Compound & Functional & Remark & Conduction-edge offset (barrier for electrons) [eV] \\
\hline
amorphous Be0.8Ti0.2O1.2 on GaN & ML-r²SCAN with hybrid band edges & a learned potential made the glass; this method failed a lab check & 1.6 \\
amorphous Hf2La2O7 on gallium arsenide & ML-r²SCAN with hybrid band edges & a learned potential made the glass; this method failed a lab check & 2.1 \\
amorphous Sr0.6Ti0.4O1.4 on 4H-SiC & ML-r²SCAN with hybrid band edges & a learned potential made the glass; this method failed a lab check & 0.1 \\
amorphous Zr0.8Si0.2O1.71N0.19 on Si & ML-r²SCAN with hybrid band edges & a learned potential made the glass; this method failed a lab check & 1.1 \\
amorphous Dy0.7Ga0.3O1.5 on indium arsenide & ML-r²SCAN with hybrid band edges & a learned potential made the glass; this method failed a lab check; 4f levels left out & 2.8 \\
amorphous P0.8Ga0.2O2.3 on GaN & ML-r²SCAN with hybrid band edges & a learned potential made the glass; this method failed a lab check & 4.3 \\
amorphous Pr0.9P0.1O1.6 on germanium & ML-r²SCAN with hybrid band edges & a learned potential made the glass; this method failed a lab check; 4f levels left out & 2.9 \\
amorphous Sr0.5Ti0.5O0.91N0.39 on InGaAs2 & ML-r²SCAN with hybrid band edges & a learned potential made the glass; this method failed a lab check & 2.2 \\
amorphous TixSi1−xO2 (x = 0.8) on AlGaAs2 & ML-r²SCAN with hybrid band edges & a learned potential made the glass; this method failed a lab check & 0.1 \\
amorphous zirconia on 1L-WS2 & ML-r²SCAN with hybrid band edges & a learned potential made the glass; this method failed a lab check & 1.4 \\
amorphous Ga0.8Os0.2O1.6 on gallium nitride & ML-r²SCAN with hybrid band edges & a learned potential made the glass; this method failed a lab check & 0.9 \\
amorphous Lu0.6Ga0.4O1.09N0.27 on gallium nitride & ML-r²SCAN with hybrid band edges & a learned potential made the glass; this method failed a lab check & 0.8 \\
amorphous La0.7Y0.3O1.29N0.14 on gallium nitride & ML-r²SCAN with hybrid band edges & a learned potential made the glass; this method failed a lab check & 1.2 \\
amorphous Mg0.5Si0.5O0.91N0.39 on 4H-SiC & ML-r²SCAN with hybrid band edges & a learned potential made the glass; this method failed a lab check & 1.4 \\
amorphous Si0.8Fe0.2O1.16N0.5 on 4H-SiC & ML-r²SCAN with hybrid band edges & a learned potential made the glass; this method failed a lab check & 1.9 \\
amorphous Ga0.6Be0.4O0.79N0.34 on silicon & ML-r²SCAN with hybrid band edges & a learned potential made the glass; this method failed a lab check & 0.2 \\
amorphous B0.8Ge0.2O1.6 on GaSb & ML-r²SCAN with hybrid band edges & a learned potential made the glass; this method failed a lab check & 3.4 \\
amorphous HfxSi1−xO2 (x = 0.6) on gallium nitride & ML-r²SCAN with hybrid band edges & a learned potential made the glass; this method failed a lab check & 2.7 \\
amorphous Al0.9Ca0.1O1.45 on 4H-SiC & ML-r²SCAN with hybrid band edges & a learned potential made the glass; this method failed a lab check & 0.9 \\
amorphous Er0.6Ga0.4O1.5 on indium arsenide & ML-r²SCAN with hybrid band edges & a learned potential made the glass; this method failed a lab check; 4f levels left out & 2.6 \\
amorphous Be0.6La0.4O1.2 on gallium nitride & ML-r²SCAN with hybrid band edges & a learned potential made the glass; this method failed a lab check & 2.0 \\
amorphous Ga0.6Ca0.4O1.3 on gallium nitride & ML-r²SCAN with hybrid band edges & a learned potential made the glass; this method failed a lab check & 0.8 \\
amorphous Ta0.6B0.4O2.1 on Si3Ge & ML-r²SCAN with hybrid band edges & a learned potential made the glass; this method failed a lab check & 1.0 \\
amorphous TiZrO4 on indium phosphide & ML-r²SCAN with hybrid band edges & a learned potential made the glass; this method failed a lab check & 1.5 \\
amorphous Hf0.8Mg0.2O1.8 on 4H-SiC & ML-r²SCAN with hybrid band edges & a learned potential made the glass; this method failed a lab check & 0.9 \\
amorphous TixZr1−xO2 (x = 0.7) on 4H-SiC & ML-r²SCAN with hybrid band edges & a learned potential made the glass; this method failed a lab check & -0.3 \\
amorphous Al0.6La0.4O1.5 on 4H-SiC & ML-r²SCAN with hybrid band edges & a learned potential made the glass; this method failed a lab check & 0.9 \\
amorphous Nb0.7Ga0.3O2.2 on gallium arsenide & ML-r²SCAN with hybrid band edges & a learned potential made the glass; this method failed a lab check & 0.8 \\
amorphous TaO2.14N0.24 on AlGaAs2 & ML-r²SCAN with hybrid band edges & a learned potential made the glass; this method failed a lab check & 0.3 \\
amorphous Hf0.8La0.2O1.38N0.35 on monolayer MoS2 & ML-r²SCAN with hybrid band edges & a learned potential made the glass; this method failed a lab check & 2.6 \\
amorphous Ta0.7Hf0.3O2.35 on gallium nitride & ML-r²SCAN with hybrid band edges & a learned potential made the glass; this method failed a lab check & 1.4 \\
amorphous ScYO3 on 4H-SiC & ML-r²SCAN with hybrid band edges & a learned potential made the glass; this method failed a lab check & 0.3 \\